These calculated values have been blurred a little, so none is exact.

Going by approximate r2SCAN (Ansatz, on VASP's structure), the segregation energy ΔE_seg vs. bulk for S for Ge in the film (site 7, with 4 Ti and 1 Ge as neighbours) at a contact of amorphous Ti0.50Ge0.50 on Ge, sample 2 should be -2.92 eV.
For a system consisting of a β-Al0.25Ga1.75O3/β-Al0.25In0.25Ga1.5O3 heterostructure (substrate: β-Ga2O3(001)) (remark: this method failed a lab check: barrier for holes), the approximate dielectric-dependent hybrid + spin-orbit coupling valence-band offset (first layer minus the second layer) is about -0.2 eV.
Method: approximate HSE06 + spin-orbit coupling; property: valence-band offset (first layer minus the second layer); structure: MgS0.1875Se0.8125/CdS0.875Se0.125 on ZnS0.3125Te0.6875(001); value: -0.5 eV.
Note on interfacial Mg occupying Ga or In lattice sites in the In0.5Ga0.5As/InP(001) heterostructure (1.43×10¹⁴ atoms/cm²): partition energy in In0.5Ga0.5As relative to InP with approximate DFT-r2SCAN is about -0.13 eV.
The short answer is that the approximate DFT-r2SCAN E_seg per defect for the Cu Σ11(113) grain boundary with C at interstitial site 1, C substituted at the loose site and S substituted at the tight site in a 3-fold supercell is -0.49 eV.
Within the approximate DFT-r2SCAN approximation, the metastable transition level ε(4−/3−) measured from the VBM for a pair made of Hf-site Ti and a missing Hf atom in m-hafnium(IV) oxide (remark: Ti_Hf–v_Hf(-4) may not be converged; Ti_Hf–v_Hf can rearrange into a lower defect) takes the value 1.4 eV.
The vacancy formation energy obtained with approximate DFT-r2SCAN for vacancy-assisted diffusion of substitutional Ag on Nb sites in Nb (columbium) is 2.46 eV.
We consider a Si/Si0.25Ge0.75 heterostructure (substrate: Si(001)), for which the approximate HSE06 + spin-orbit coupling valence-band offset (first layer minus the second layer) is about -0.7 eV.
With approximate DFT-HSE06, the complex binding energy (Mg_Al^1- + S_N^1+ → (Mg_Al–S_N)^0, positive means attraction) for Mg on Al's site next to S on N's site in wurtzite AlN (P63mc) is about 0.61 eV.
Approximate DFT-r2SCAN predicts the interface segregation energy with respect to a bulk-like site in Al0.5Ga0.5As for oxygen occupying the arsenic site at the boundary between the Al0.5Ga0.5As layer and the underlying GaAs(001) (0.78×10¹⁴ atoms/cm²) to be about 0.00 eV.
Entry for the SnSe2/HfSeS vdW heterojunction: approximate r2SCAN+rVV10 with HSE06 band edges conduction-band offset (top layer minus the bottom layer) = about 0.23 eV.
For reference, the approximate DFT-HSE06 complex binding energy (Mg_Al^0 + H_i^1+ → (Mg_Al–H_i)^1+, positive means attraction) for a pair made of Al-site Mg and an interstitial H atom in theta-aluminum(III) oxide is 0.50 eV.
